| crystal | functional | remark | effective work function [eV] |
|---|---|---|---|
| a-HfO₂/Sc₃Au interface, with 4.5 interfacial O atoms per nm² | ML-r2SCAN | a learned potential made the glass; this method failed a lab check | 3.4 |
| a-ZrO₂/largely disordered Mo₃Ca interface, with 7 interfacial O atoms per nm² | ML-r2SCAN | a learned potential made the glass; this method failed a lab check | 3.5 |
| a-SiO₂/Pb₃Ni interface | ML-r2SCAN | a learned potential made the glass; this method failed a lab check | 3.9 |
| a-Al₂O₃/Mn₃Mg interface | ML-r2SCAN | a learned potential made the glass; this method failed a lab check | 3.5 |
| a-Al₂O₃/PdTa interface | ML-r2SCAN | a learned potential made the glass; this method failed a lab check | 4.3 |
| a-Al₂O₃/largely disordered LaPt interface, with 7 interfacial O atoms per nm² | ML-r2SCAN | a learned potential made the glass; this method failed a lab check | 3.6 |
| a-Al₂O₃/crystalline Si₃Al interface, with 2 interfacial O atoms per nm² | ML-r2SCAN | a learned potential made the glass; this method failed a lab check | 3.8 |
| crystalline MoZrC2 on amorphous ZrO2 | ML-r2SCAN | a learned potential made the glass; this method failed a lab check | 4.0 |
| Ta3Cu on amorphous ZrO2 with 7 O/nm² between them | ML-r2SCAN | a learned potential made the glass; this method failed a lab check | 4.0 |
| largely disordered Au3Ca on amorphous Al2O3 | ML-r2SCAN | a learned potential made the glass; this method failed a lab check | 4.0 |
| a-SiO₂/crystalline AlTc interface | ML-r2SCAN | a learned potential made the glass; this method failed a lab check | 4.3 |
| a-HfO₂/Re₃Al interface | ML-r2SCAN | a learned potential made the glass; this method failed a lab check | 3.8 |